Rough figures, taken from calculations and perturbed at random.

Going by approximate r²SCAN, the vacancy–solute binding energy (positive values indicate attraction) for vacancy-assisted diffusion of substitutional zinc on niobium sites in bcc niobium (Im-3m) should be about 0.4 eV.
When vacancy-assisted diffusion of substitutional cobalt on copper sites in fcc copper (Fm-3m) is treated with approximate r²SCAN, the vacancy–solute binding energy (positive values indicate attraction) is -0.04 eV.
Approximate r²SCAN puts the vacancy–solute binding energy (positive values indicate attraction) for vacancy-assisted diffusion of substitutional chromium on aluminum sites in fcc aluminum (Fm-3m) (remark: The lowest form has the vacancy as far from the guest as the definition allows, so they may repel, and be kept together only by the definition) at about 0.02 eV.
If approximate r²SCAN is used for vacancy-assisted diffusion of substitutional nickel on titanium sites in hcp titanium (P63/mmc), the resulting vacancy–solute binding energy (positive values indicate attraction) is 0.11 eV.
Within the approximate r²SCAN approximation, the vacancy–solute binding energy (positive values indicate attraction) for vacancy-assisted diffusion of substitutional chromium on tungsten sites in bcc tungsten (Im-3m) (remark: The final single points moved r2SCAN's barrier by +0.25 eV, so it depends on the k-points, or on which electronic state a run finds) takes the value 0.03 eV.
This section concerns Zr migration by the vacancy mechanism in Al (Fm-3m, fcc, on Al's site, paired with a vacancy of Al), whose vacancy–solute binding energy (positive values indicate attraction) in approximate r²SCAN is 0.15 eV.
The approximate r²SCAN data give the vacancy–solute binding energy (positive values indicate attraction) for vacancy-assisted diffusion of substitutional tungsten on tantalum sites in bcc tantalum (Im-3m) as 0.16 eV.
For Nb migration by the vacancy mechanism in Al (Fm-3m, fcc, on Al's site, paired with a vacancy of Al), the approximate r²SCAN vacancy–solute binding energy (positive values indicate attraction) is about 0.15 eV.
This section concerns vacancy-assisted diffusion of substitutional zinc on rhodium sites in fcc rhodium (Fm-3m), whose vacancy–solute binding energy (positive values indicate attraction) in approximate r²SCAN is 0.03 eV.
Applied to vacancy-assisted diffusion of substitutional tantalum on iridium sites in fcc iridium (Fm-3m), approximate r²SCAN gives the vacancy–solute binding energy (positive values indicate attraction) as about -0.16 eV.
In the case of vacancy-assisted diffusion of substitutional molybdenum on ruthenium sites in hcp ruthenium (P63/mmc), the vacancy–solute binding energy (positive values indicate attraction) from approximate r²SCAN is about 0.06 eV.
Based on approximate r²SCAN, the vacancy–solute binding energy (positive values indicate attraction) for Ni migration by the vacancy mechanism in Pt (Fm-3m, fcc, on Pt's site, paired with a vacancy of Pt) is estimated at about 0.00 eV.
Q: What is the approximate r²SCAN vacancy–solute binding energy (positive values indicate attraction) for vacancy-assisted diffusion of substitutional chromium on titanium sites in hcp titanium (P63/mmc)? A: 0.1 eV.
If approximate r²SCAN is used for Ta migration by the vacancy mechanism in Au (Fm-3m, fcc, on Au's site, paired with a vacancy of Au), the resulting vacancy–solute binding energy (positive values indicate attraction) is about 0.17 eV.
For vacancy-assisted diffusion of substitutional ruthenium on gold sites in fcc gold (Fm-3m), the approximate r²SCAN vacancy–solute binding energy (positive values indicate attraction) is about 0.06 eV.
Next is vacancy-assisted diffusion of substitutional silicon on tantalum sites in bcc tantalum (Im-3m), where approximate r²SCAN puts the vacancy–solute binding energy (positive values indicate attraction) at about 0.6 eV.
